Surrogate-model predictions

Crystal & Space group & System & Theory & Remark & Result \\
\hline
wurtzite gallium nitride & - & interstitial oxygen complexed with fluorine at the nitrogen position & estimated HSE & - & E$_{bind}$ (energy cost of separating the pair) for E$_{F}$ at the CBM 3.28 eV \\
monoclinic HZO & Pc & selenium at the oxygen position complexed with calcium at the hafnium position, ordered alloy & ML-estimated HSE & - & E$_{bind}$ (energy cost of separating the pair) for $\mathrm{Ca_{Hf}}^{-2}$ + $\mathrm{Se_{O}}^{0}$ → ($\mathrm{Ca_{Hf}}$-$\mathrm{Se_{O}}$)$^{-2}$ 0.22 eV \\
monoclinic hafnium oxide & P2$_{1}$/c & tin at the hafnium position complexed with carbon at the hafnium position & ML-HSE & - & E$_{bind}$ (energy cost of separating the pair) for $\mathrm{C_{Hf}}^{-4}$ + $\mathrm{Sn_{Hf}}^{-2}$ → ($\mathrm{C_{Hf}}$-$\mathrm{Sn_{Hf}}$)$^{-6}$ -0.37 eV \\
monoclinic zirconia & P2$_{1}$/c & interstitial manganese complexed with zinc at the zirconium position & ML-estimated HSE & - & E$_{bind}$ (energy cost of separating the pair) for $\mathrm{Zn_{Zr}}^{-1}$ + $\mathrm{Mn_{i}}^{+4}$ → ($\mathrm{Zn_{Zr}}$-$\mathrm{Mn_{i}}$)$^{+3}$ 2.08 eV \\
cubic boron nitride & - & interstitial oxygen complexed with zinc at the boron position & ML-predicted HSE & - & E$_{bind}$ (energy cost of separating the pair) for neutral defects 0.58 eV \\
α-quartz silica & P3$_{2}$21 & interstitial potassium complexed with yttrium at the silicon position & surrogate HSE & - & E$_{bind}$ (energy cost of separating the pair) for $\mathrm{Y_{Si}}^{0}$ + $\mathrm{K_{i}}^{+1}$ → ($\mathrm{Y_{Si}}$-$\mathrm{K_{i}}$)$^{+1}$ 0.83 eV \\
orthorhombic disilicon dinitride oxide & Cmc2$_{1}$ & phosphorus at the oxygen position complexed with lithium at the silicon position & ML-HSE & shallow levels aren't counted & (+1/0) defect level above the top of the valence band 2.25 eV \\
zinc-blende indium phosphide & - & oxygen at the phosphorus position complexed with arsenic at the indium position & ML-predicted HSE & - & E$_{bind}$ (energy cost of separating the pair) for neutral defects 1.18 eV \\
bixbyite scandium oxide & Ia$\bar{3}$ & fluorine hopping between interstitial positions, singly positive & ML-estimated r²SCAN & - & migration barrier 2.28 eV \\
w-aluminum nitride & - & oxygen at the nitrogen position complexed with iron at the aluminum position & ML-predicted HSE & shallow levels aren't counted & (+1/0) defect level above the top of the valence band 2.34 eV \\
rhombohedral LaAlO3 & R-3c & Ge on Al's site next to Zn on Al's site & ML-estimated HSE & shallow levels aren't counted & (0/−1) defect level above the top of the valence band 5.13 eV \\
zinc-blende gallium arsenide & - & interstitial arsenic complexed with sulfur at the arsenic position & ML-estimated HSE & - & E$_{bind}$ (energy cost of separating the pair) for $\mathrm{S_{As}}^{+1}$ + $\mathrm{As_{i}}^{+1}$ → ($\mathrm{S_{As}}$-$\mathrm{As_{i}}$)$^{+2}$ -0.14 eV \\
4H-silicon carbide & P6$_{3}$mc & migration of the $\mathrm{S_{Si}}$–$\mathrm{V_{Si}}$ pair, net charge 0 & ML-estimated r²SCAN & - & migration barrier 5.16 eV \\
monoclinic gallium oxide & - & interstitial vanadium complexed with copper at the gallium position & estimated HSE & - & E$_{bind}$ (energy cost of separating the pair) for $\mathrm{Cu_{Ga}}^{-2}$ + $\mathrm{vanadium_{i}}^{+1}$ → ($\mathrm{Cu_{Ga}}$-$\mathrm{vanadium_{i}}$)$^{-1}$ 1.65 eV \\
rutile GeO2 & P42/mnm & vacancy of O next to interstitial Cu & estimated HSE & - & E$_{bind}$ (energy cost of separating the pair) for neutral defects 1.75 eV \\
diamond cubic Si & Fd-3m & interstitial Si next to interstitial vanadium (V, which isn't a vacancy) & surrogate HSE & - & E$_{bind}$ (energy cost of separating the pair) for $\mathrm{Si_{i}}^{0}$ + $\mathrm{vanadium_{i}}^{0}$ → ($\mathrm{Si_{i}}$-$\mathrm{vanadium_{i}}$)$^{0}$ 2.46 eV \\